{"compound": "Ca2Pd6P", "space_group": "R-3m", "system": "P migration by the vacancy mechanism, path: the easiest", "method": "ML-r2SCAN on a learned potential's paths", "migration barrier Em [eV]": 1.98}
{"compound": "SrY2O4", "space_group": "Pnma, #62", "system": "O hopping between interstitial positions, ion charge: -2, path: the easiest", "method": "ML-HSE06 on a learned potential's paths", "migration barrier Em [eV]": 0.71}
{"compound": "Li8TiCa7O24", "space_group": "R3, #146", "system": "Li vacancy migration, ion charge: 1, path: the easiest", "method": "ML-HSE06 on a learned potential's paths", "migration barrier Em [eV]": 0.80}
{"compound": "SbSn8P7", "space_group": "Cmmm, #65", "system": "P hopping between interstitial positions, path: the easiest", "method": "ML-r2SCAN on a learned potential's paths", "migration barrier Em [eV]": 0.60}
{"compound": "Zn3Ga3Si2AsO14", "space_group": "P321, #150", "system": "Zn vacancy migration, ion charge: 2, path: the easiest", "method": "ML-r2SCAN on a learned potential's paths", "migration barrier Em [eV]": 0.97}
{"compound": "ZnGaGeN3", "space_group": "C2221, #20", "system": "Ga vacancy migration, ion charge: 3, path: the easiest", "method": "ML-r2SCAN on a learned potential's paths", "migration barrier Em [eV]": 2.07}
{"compound": "C32H32N2O4S4", "space_group": "P-1, #2", "system": "H vacancy migration, ion charge: 3, path: the easiest", "method": "ML-r2SCAN on a learned potential's paths", "migration barrier Em [eV]": 0.71}
{"compound": "Mg3In4Se9", "space_group": "C2, #5", "system": "In vacancy migration, ion charge: 2, path: the easiest", "method": "ML-HSE06 on a learned potential's paths", "migration barrier Em [eV]": 1.04}
{"compound": "HfSi", "space_group": "Cmcm, #63", "system": "Si vacancy migration, path: the easiest", "method": "ML-r2SCAN on a learned potential's paths", "migration barrier Em [eV]": 0.74}
{"compound": "Ba6In2O", "space_group": "Fm-3m, #225", "system": "O vacancy migration, path: the easiest", "method": "ML-r2SCAN on a learned potential's paths", "migration barrier Em [eV]": 2.33}
{"compound": "ZrCr3Sn3Pd6S8O18", "space_group": "P-1, #2", "system": "S vacancy migration, ion charge: -2, path: the easiest", "method": "ML-r2SCAN on a learned potential's paths", "migration barrier Em [eV]": 1.64}
{"compound": "Ba11SnO12", "space_group": "Cm, #8", "system": "Ba hopping between interstitial positions, ion charge: 2, path: the easiest", "method": "ML-HSE06 on a learned potential's paths", "migration barrier Em [eV]": 0.76}
{"compound": "Cs3Gd3Be3Cd2Fe4Te17", "space_group": "Cmcm, #63", "system": "Te hopping between interstitial positions, path: the easiest", "method": "ML-HSE06 on a learned potential's paths", "migration barrier Em [eV]": 0.45}
{"compound": "Tl3TaSe4", "space_group": "I-43m", "system": "Tl migration by the interstitial mechanism, charge: 1, path: the easiest", "method": "ML-HSE06 on a learned potential's paths", "migration barrier Em [eV]": 0.04}
{"compound": "NaAl3As2Te2", "space_group": "P-4m2, #115", "system": "Na vacancy migration, ion charge: 1, path: the easiest", "method": "ML-r2SCAN+rVV10 on a learned potential's paths", "migration barrier Em [eV]": 0.41}
{"compound": "Sr3La(CN2)2F5", "space_group": "Cm, #8", "system": "F hopping between interstitial positions, ion charge: -1, path: the easiest", "method": "ML-HSE06 on a learned potential's paths", "migration barrier Em [eV]": 0.33}
{"compound": "WMoO6", "space_group": "P3", "system": "O migration by the vacancy mechanism, path: the easiest", "method": "ML-r2SCAN on a learned potential's paths", "migration barrier Em [eV]": 0.86}
{"compound": "Os4In13", "space_group": "C2/m, #12", "system": "In vacancy migration, path: the easiest", "method": "ML-r2SCAN on a learned potential's paths", "migration barrier Em [eV]": 0.83}
{"compound": "Ni3PaO6", "space_group": "R3", "system": "Pa migration by the vacancy mechanism, charge: 1, path: the easiest", "method": "ML-HSE06 on a learned potential's paths", "migration barrier Em [eV]": 2.84}
{"compound": "SrCa2Ce3Sb6", "space_group": "R3m, #160", "system": "Sr vacancy migration, ion charge: 2, path: the easiest", "method": "ML-HSE06 on a learned potential's paths", "migration barrier Em [eV]": 1.85}
{"compound": "Ti7TaN8", "space_group": "Fm-3m, #225", "system": "N hopping between interstitial positions, path: the easiest", "method": "ML-r2SCAN on a learned potential's paths", "migration barrier Em [eV]": 1.28}
{"compound": "CaZrWO6", "space_group": "P-31c, #163", "system": "O vacancy migration, ion charge: -2, path: the easiest", "method": "ML-r2SCAN on a learned potential's paths", "migration barrier Em [eV]": 1.18}
{"compound": "CaAl2Si3SnN8", "space_group": "P2/c, #13", "system": "N vacancy migration, ion charge: -3, path: the easiest", "method": "ML-r2SCAN on a learned potential's paths", "migration barrier Em [eV]": 1.75}
{"compound": "SrZrO3", "space_group": "Pm-3m, #221", "system": "Sr vacancy migration, ion charge: 2, path: the easiest", "method": "ML-r2SCAN on a learned potential's paths", "migration barrier Em [eV]": 2.98}